1. Cu2AlBiO4 (P-3m1): ML-HSE06 hybrid DFT electronic polarisability 14.2 Å³ per formula unit